Machine-learning estimates, not calculations

cadmium(10-11)/cadmium tin arsenide (110) was studied in ML-predicted r²SCAN+rVV10 (remark: this method failed a lab check: work of separation), where its interface separation energy equals 1.06 J m⁻².
Within ML-predicted r²SCAN+rVV10, trimolybdenum silicide (100)/titanium nitride (100) is found to have an interface separation energy of 2.36 J m⁻².
F-43m InP(110) on P63/mmc Li3As(10-11) was studied in ML-predicted r²SCAN+rVV10, where its interface separation energy equals 0.92 J m⁻².
tantalum dioxide (101)/LiZn(111) was studied in ML-predicted r²SCAN+rVV10, where its interface separation energy equals 1.44 J m⁻².
potassium bismuthide (10-11)/CuRhO2(01-12) was studied in ML-predicted r²SCAN+rVV10, where its interface separation energy equals 1.17 J m⁻².
dititanium nitride (210)/SnF3(111) was studied in ML-predicted r²SCAN+rVV10 (remark: this method failed a lab check: work of separation), where its interface separation energy equals 3.19 J m⁻².
aluminum niobate (001)/sodium chloride (100) was studied in ML-predicted r²SCAN+rVV10, where its interface separation energy equals 0.34 J m⁻².
Pm-3m Ti3AlN(100) on P4/nmm CaHCl(001) was studied in ML-predicted r²SCAN+rVV10 (remark: this method failed a lab check: work of separation), where its interface separation energy equals 0.36 J m⁻².